Machine-learning estimates, not calculations

Q: What does ML-predicted HSE06 give for a Cu–N defect pair (Cu_i–N_i) in m-hafnium dioxide (remark: shallow levels aren't counted)?
A: The transition level above valence band (+5/+4) is 0.53 eV.